According to ML-r²SCAN+rVV10, cubic NiAl(110) on cubic InAs(110) (remark: this method failed a lab check) has a W$_{sep}$ of 1.3 J/m².
At the ML-r2SCAN level, a (0001) slab of TiBeB in P$\bar{6}$m2, hexagonal shows a surface energy γ of 3.0 J/m².
According to ML-r2SCAN, Tl$_2$CuMnF$_6$ in I4/mmm, tetragonal has an effective mass (holes) of 1.6 m0.
According to ML-r2SCAN, the N impurity in Pt at T = 450 K has a GB segregation free energy of -0.4 eV.